ML estimates for known or invented materials:

Calculations on LaCuTiS3 (space group Cmcm) with ML-r2SCAN yield a formation energy of -1.64 eV per atom.
Calculations on the Vac_{Ac} defect in AcLi3S6Y2 (space group C2/m) with ML-HSE06 (remark: further charges may be stable) yield a transition level above valence band (0/-1) of 0.90 eV.
With ML-r2SCAN, we obtain for As3Hf4O18Sb (space group Immm) a bulk modulus of 167 GPa.
With ML-r2SCAN+rVV10, we obtain for Bi3NdSe6 (space group P21/m) a mean lattice thermal conductivity with one isotope of each element at 300 K by the Boltzmann equation in r2SCAN of 0.99 W/(m K).